Machine-learning estimates, not calculations

At the surrogate r2SCAN+rVV10 level, the tetragonal HfO2 (101)/CsAgO (110) interface shows a work of separation of 0.53 J/m².
At the surrogate r2SCAN+rVV10 level, the PtCoO2 (0001)/TiGe2 (010) interface shows a work of separation of 5.32 J/m².
According to surrogate r2SCAN+rVV10, the ScRh3 (110)/VH2 (111) interface has a work of separation of 3.32 J/m².
At the surrogate r2SCAN+rVV10 level, Ca (111)/Ta-terminated Ta2N (0001) (remark: this method has passed no lab check, and failed one on pairs that react) shows a work of separation of 2.46 J/m².
According to surrogate r2SCAN+rVV10, I4122 CdAs2(100) on R-3m SmSI(0001) has a work of separation of 0.41 J/m².
According to surrogate r2SCAN+rVV10, the CuNbO3 (110)/InSb (110) interface has a work of separation of 0.65 J/m².
According to surrogate r2SCAN+rVV10, the MgAg (100)/MgF2 (100) interface (remark: this method failed a lab check: work of separation) has a work of separation of 0.55 J/m².
At the surrogate r2SCAN+rVV10 level, the ScAl3 (100)/CaAg (010) interface shows a work of separation of 1.58 J/m².
According to surrogate r2SCAN+rVV10, the TiW (100) [bcc (100)]/BaSiO3 (001) interface (remark: this method failed a lab check: work of separation) has a work of separation of 1.27 J/m².
At the surrogate r2SCAN+rVV10 level, Pnma SrY2O4(001) on Fm-3m LuN(100) shows a work of separation of 2.05 J/m².
At the surrogate r2SCAN+rVV10 level, the Ba2MgWO6 (110)/LaOF (100) interface shows a work of separation of 0.95 J/m².
According to surrogate r2SCAN+rVV10, P63/mmc Re(10-10) on I4/mmm SrGa4(103) has a work of separation of 2.93 J/m².
At the surrogate r2SCAN+rVV10 level, the TaP (001)/AgAlS2 (101) interface (remark: this method failed a lab check: work of separation) shows a work of separation of 2.64 J/m².
At the surrogate r2SCAN+rVV10 level, the VRh3 (111)/YCu5 (11-21) interface shows a work of separation of 3.86 J/m².
At the surrogate r2SCAN+rVV10 level, Pm-3m CsAu(110) on Fd-3m MgSc2S4(110) shows a work of separation of 0.85 J/m².
According to surrogate r2SCAN+rVV10, the In (110)/Zr3Te (110) interface has a work of separation of 2.93 J/m².
At the surrogate r2SCAN+rVV10 level, the PtSn (10-10)/WO3 (001) interface (remark: this method failed a lab check: work of separation) shows a work of separation of 0.61 J/m².
At the surrogate r2SCAN+rVV10 level, Cmmm BiTi8O7(010) on R-3m Ba3Nb2O8(01-12) (remark: this method failed a lab check: work of separation) shows a work of separation of 0.96 J/m².
At the surrogate r2SCAN+rVV10 level, I4/mmm TiH2(112) on Pnma Ir2Si(010) shows a work of separation of 3.46 J/m².
At the surrogate r2SCAN+rVV10 level, the TiAl (001)/YZn (110) interface shows a work of separation of 3.04 J/m².
At the surrogate r2SCAN+rVV10 level, the LaCd (110)/HgF2 (110) interface (remark: this method failed a lab check: work of separation) shows a work of separation of 6.1 J/m².
According to surrogate r2SCAN+rVV10, Pmn21 AgCu2PS4(010) on P-421m BaSe3(100) has a work of separation of 0.44 J/m².
According to surrogate r2SCAN+rVV10, the GaAs (110)/RbLuS2 (10-14) interface has a work of separation of 0.47 J/m².
According to surrogate r2SCAN+rVV10, the Ta (110)/Nb3Se4 (11-20) interface has a work of separation of 2.29 J/m².